Task: estimate the ML-r²SCAN with HSE06 band edges result for nitrogen replacing oxygen in Ge1 O4 Sn1 (#109) (remark: further charges may be stable).
Answer: donor level (+1/0) above Ev 0.21 eV

Q: What does ML-HSE06 hybrid DFT give for Zr on Sc's site in Sc2TeS2 (Immm) (remark: further charges may be stable)?
A: The donor level (+1/0) above Ev is 1.54 eV.

Q: What does ML-r²SCAN+rVV10 with HSE06 band edges give for thulium replacing cadmium in Cd4 Se3 Te1 (#160) (remark: further charges may be stable; 4f levels left out)?
A: The donor level (+1/0) above Ev is 0.89 eV.

Q: What does ML-r²SCAN with HSE06 band edges give for manganese replacing yttrium in Mg1 O4 Y2 (#227) (remark: further charges may be stable)?
A: The donor level (+1/0) above Ev is 2.25 eV.

Q: What does ML-DD-RSH-CAM give for a molybdenum-on-tellurium antisite defect in Mo3 O18 Pb3 Se2 Te1 (#113) (remark: further charges may be stable)?
A: The donor level (+1/0) above Ev is 2.87 eV.

Task: estimate the ML-HSE06 hybrid DFT result for interstitial hafnium in Hf7 Mg2 O16 (#148) (remark: further charges may be stable).
Answer: donor level (+1/0) above Ev 5.04 eV

Q: What does ML-r²SCAN with HSE06 band edges give for a vanadium-on-gallium antisite defect in Ga1 O4 V1 (#141) (remark: further charges may be stable)?
A: The donor level (+1/0) above Ev is 2.44 eV.

Q: What does ML-r²SCAN+rVV10 with HSE06 band edges give for the copper interstitial in Cl2 O2 W1 (#26) (remark: further charges may be stable)?
A: The donor level (+1/0) above Ev is 2.75 eV.